Output of a DFT surrogate for real and hypothetical materials.

ML-DFT-r2SCAN run on ZrCdGe₂O₇ [C2] finished: ion-clamped dielectric constant (r²SCAN) = 3.69
ML-DFT-r2SCAN run on AgCu2PS4 [Pc] finished: electronic contribution to the dielectric constant = 7.91
ML-HSE06, on the structure from r2SCAN+U run on Ce₂SiO₄Te [Pbcm] finished: electronic contribution to the dielectric constant = 5.08
ML-DFT-HSE06 run on AgAlTe₂ (silver aluminium telluride) [Pm] finished: electronic contribution to the dielectric constant = 7.03